Estimated by a model fitted to DFT

compound & method & remark & work of separation W$_{sep}$ [J/m2] \\
\hline
I4/mcm Mo5Si3(110) on P63/mmc Tm(0001) & ML-predicted r2SCAN+rVV10 & - & 3.7 \\
film of Cd(0001) on Pd$_2$Si(0001) & ML-predicted r2SCAN+rVV10 & this method has passed no lab check, and failed one on pairs that react & 2.1 \\
hexagonal Pt$_2$Ge(10$\bar{1}$1)/monoclinic ScTaO$_4$(11$\bar{1}$) interface & ML-predicted r2SCAN+rVV10 & this method failed a lab check: work of separation & 1.1 \\
orthorhombic PtO$_2$(010)/cubic SrTiO$_3$(110) interface & ML-predicted r2SCAN+rVV10 & - & 2.1 \\
orthorhombic CaAg(001)/cubic Ta(110) interface & ML-predicted r2SCAN+rVV10 & - & 2.2 \\
P4/mmm TiAl(101) on R-3c LaCuO3(10-14) & ML-predicted r2SCAN+rVV10 & - & 5.7 \\
monoclinic Sr$_2$Ru$_3$O$_{10}$(100)/rhombohedral SbI$_3$(0001) interface & ML-predicted r2SCAN+rVV10 & this method failed a lab check: work of separation & 0.3 \\
P-31m BaSb2O6(10-12) on I-42m NiSi3P4(100) & ML-predicted r2SCAN+rVV10 & - & 1.5 \\
rhombohedral Ni$_3$C(01$\bar{1}$2)/hexagonal AlN(10$\bar{1}$0) interface & ML-predicted r2SCAN+rVV10 & this method failed a lab check: work of separation & 2.6 \\
Fm-3m Pt(100) on P6/mmm BaAg5(0001) & ML-predicted r2SCAN+rVV10 & - & 3.2 \\
cubic Pt(110)/orthorhombic La$_3$TaO$_7$(110) interface & ML-predicted r2SCAN+rVV10 & this method failed a lab check: work of separation & 1.6 \\
cubic Co$_2$MnSi(111)/tetragonal Ti$_5$Se$_4$(110) interface & ML-predicted r2SCAN+rVV10 & - & 2.3 \\
hexagonal Ru(0001)/hexagonal Pd$_2$Si(0001) interface & ML-predicted r2SCAN+rVV10 & - & 3.9 \\
hexagonal MoN(11$\bar{2}$0)/hexagonal Hf(0001) interface & ML-predicted r2SCAN+rVV10 & - & 4.9 \\
orthorhombic MoGe$_2$(101)/rhombohedral MgTiO$_3$(01$\bar{1}$2) interface & ML-predicted r2SCAN+rVV10 & this method failed a lab check: work of separation & 1.2 \\
cubic MgO(100)/cubic SnF$_3$(100) interface & ML-predicted r2SCAN+rVV10 & - & 0.6 \\